Surrogate-model predictions

According to ML-estimated HSE06, a complex of a V_Hf vacancy and a V_Hf vacancy in polar orthorhombic HfO2 (remark: shallow levels aren't counted) has a E_C − ε(-4/-8) of 3.51 eV.